Q: What does ML-HSE06 give for orthorhombic Ca2Al2O5 (space group Pnma)?
A: The refractive index anisotropy (Δn) is 0.017.

Task: estimate the ML-r²SCAN, of the electrons alone, at long wavelengths result for tetragonal Na3Mg2Cl7 (space group P4_2/mnm).
Answer: refractive index anisotropy (Δn) 0.006